F-43m BeTe(110) on P42/m PdS(001), fit 3 by ML-r2SCAN+rVV10 with HSE06 band edges => CBM of BeTe relative to PdS 1.9 eV
SnSeO3 (Pnma) by ML-r²SCAN => estimated logarithmic volume derivative of the minimum direct bandgap 0.7 eV
intermetallic Ba₉Ti₃Zn₂Ni₂ (P3̄1c) by ML-r²SCAN => minimum principal-axis bare plasma energy ħω_p,min 1.1 eV
Y₆MnW₂O₁₄ (yttrium manganese tungsten oxide) (P3) by ML-r2SCAN and PBEsol+U => magnitude of the hydrostatic piezoelectric coefficient d_h 2.2 pC/N
Al₂Fe₃RhF₁₅ (aluminum iron rhodium fluoride) (P3̄m1) by ML-r2SCAN+U shifted to the HSE06 gap => n(589 nm) 1.5
Y2Sc3Ir2 (C2/m) by ML-r²SCAN (remark: probably metallic, and in good metals electrons carry most of the heat) => κ_ph,min 0.56 W/(m K)
intermetallic Ba₄PdAu (C2/c) by ML-r2SCAN+rVV10 => estimated SOC-corrected band gap 0.0 eV
CuH₂₈C₁₃N₂O₁₀ (P4/m) by ML-r²SCAN => conduction-band effective mass parallel to the ab plane 30 mₑ